Surrogate-model predictions

[ML-HSE06] bixbyite In2O3 (space group Ia-3), nearest-neighbour configuration of one F atom in an interstitial position and Na on the In sublattice: binding energy (positive if they attract) (Fermi level at the conduction band's bottom) = -0.39 eV
[ML-HSE06] polar orthorhombic HfO2, one Si atom in place of a host Hf atom and substitutional Cd on the Hf site on neighbouring sites: binding energy, neutral complex from neutral partners = 1.08 eV